At the ML-r2SCAN level, trigonal Ba1 Bi2 O12 Sr1 Ta2 (P3̄1c) shows a distance to the next valence band of 0.001 eV.